Estimates from a network trained on simulations for possibly hypothetical materials:

CsNiI3 in P63/mmc by ML-r2SCAN+U+rVV10 (remark: without LO-TO splitting) → top optical phonon 182 cm-1
Fe23O32 in Cm by ML-r2SCAN+U (remark: without LO-TO splitting) → top optical phonon 681 cm-1
Sr4Ga6O12(SO4) in I-4 by ML-DFT (r2SCAN) (remark: without LO-TO splitting) → top optical phonon 1002 cm-1
Al5B4 in P63/mmc by ML-DFT (r2SCAN) (remark: without LO-TO splitting) → top optical phonon 801 cm-1